Estimates, from a fitted model

For each compound: ML-estimated band gap energy [electron volts]; ML-estimated linear thermal expansion coefficient [10⁻⁶/K]
Mg0.44Mn0.56GeN2 2.75 5.2
In0.23Ga0.77Sb [F-43m] 0.51 6.5
Zr₀.₅₇Ti₀.₄₃O₂ [P4₂/nmc, no. 137] 3.70 9.0
K₀.₉Na₀.₁SrCO₃F 6.40 18.2
Tl₀.₉₅K₀.₀₅Cl 3.38 32.6
Bi₂Cl₁₂Rb₄Zn 3.16 29.4
Eu₀.₀₇Gd₀.₉₃H₃O₃ 5.64 15.0
MgSb 0.73 13.6
Cu₂.₀₉Zn₁.₀₆Ge₀.₉₁₂Sn₀.₀₃₈Se₄ 1.34 9.5
BiOBr0.7I0.3 1.98 21.1
AgGa₃As₂Se₁.₉₈O₀.₀₂ 1.15 7.0
H₂O₂Pt 2.32 14.6
SrSi2N2O2 5.32 7.4
Cs₀.₄Rb₁.₆Co₃SnF₁₂ 4.27 18.0
CdCl₁.₆Br₀.₄ 5.47 25.1
Ca₂Fe₂O₇ 0.66 12.2
CuSbMgS₀.₄₈Se₂.₅₂ 1.19 13.3
Ba3CuF8 3.74 17.3
KLiSe₀.₈Te₀.₂ 3.10 30.5
Bi₃InO₉Sr₃ 2.89 12.2
B3C27H18 3.67 33.3
Li₂O₆TiW 3.46 14.6
Fe2SnS4 0.78 13.5
Bi₂Li₆O₁₈Sr₃W₃ 3.32 14.5